Rough figures, taken from calculations and perturbed at random

crystal	space group	system	method	binding energy (positive if they attract) (N_O(0) + Cu_i(+2) → N_O–Cu_i(+2)) [eV]
monoclinic HfO2	No. 14	nitrogen–copper complex (N_O–Cu_i)	approximate hybrid DFT (HSE06)	0.48